Predictions of a model fitted to DFT for possibly hypothetical materials (not calculations).

At the ML-DD-RSH-CAM level, a Ho-on-Ba substitution in Ba3 In2 O6 (No. 139) (remark: further charges may be stable; 4f levels left out) shows a (+/0) defect level above the top of the valence band of 3.13 eV.

According to ML-r2SCAN with HSE06 band edges, a La-on-Sr substitution in O8 Sr6 Ti1 (No. 225) (remark: further charges may be stable) has a (+/0) defect level above the top of the valence band of 3.77 eV.